Estimated by a model fitted to DFT

formula	theory	remark	work of separation [J/m²]
P-3m1 TiTe2(0001) on Fm-3m PbS(111)	estimated r²SCAN+rVV10	this method failed a lab check: work of separation	0.28
bcc W(111)/trigonal PtSe2(0001) junction	estimated r²SCAN+rVV10	-	2.2
tetragonal Zr2Ni(101)/hexagonal Hf(10-10) junction	estimated r²SCAN+rVV10	-	3.76
P-3m1 BaMg2Sb2(0001) on P63mc MgTe(11-20)	estimated r²SCAN+rVV10	-	0.43
Fm-3m Ni(111) on P-3m1 CaCd2As2(0001)	estimated r²SCAN+rVV10	this method failed a lab check: work of separation	1.77
orthorhombic ZrSi(010)/hexagonal V2AlC(0001) junction	estimated r²SCAN+rVV10	-	4.49
cubic TaC(100)/cubic InSb(100) junction	estimated r²SCAN+rVV10	this method failed a lab check: work of separation	1.08
hexagonal Ru(10-10)/orthorhombic YGe(111) junction	estimated r²SCAN+rVV10	-	3.64